Estimates for ideal, clean interfaces

According to surrogate r2SCAN+rVV10, Fm-3m ErAs(100) on a Pm-3m RuAl(110) substrate has a work of separation of 2.42 J/m². At the surrogate r2SCAN+rVV10 level, Pm-3m YZn(110) on a P-3m1 CaCd2As2(10-11) substrate (remark: this method failed a lab check: work of separation) shows a work of separation of 1.65 J/m². At the surrogate r2SCAN+rVV10 level, P4/nmm LaCuOS(102) on an Amm2 KNbO3(010) substrate shows a work of separation of 1.03 J/m². At the surrogate r2SCAN+rVV10 level, Fm-3m ThGe(100) on P63/mmc PtSn(10-10) shows a work of separation of 1.81 J/m². According to surrogate r2SCAN+rVV10, I4/mmm Ba2ZrO4(001) on a F-43m VFeSb(100) substrate has a work of separation of 1.54 J/m². According to surrogate r2SCAN+rVV10, P63/mmc PdTe(0001) on a Pm-3m LuPd(110) substrate has a work of separation of 2.66 J/m². At the surrogate r2SCAN+rVV10 level, F-43m InP(111)A on a R-3m RbSmS2(0001) substrate shows a work of separation of 0.27 J/m². At the surrogate r2SCAN+rVV10 level, Immm LiC(011) on an I4/mmm SrO2(001) substrate shows a work of separation of 0.84 J/m².